Calculated results with some random noise added

alpha-quartz SiO2 [P3221], C_Si-Mg_Si complex / approximate HSE06 (remark: the host may rearrange around C_Si–Mg_Si(+1); C_Si–Mg_Si can rearrange into a lower defect) / transition level above valence band (+1/0): 1.58 eV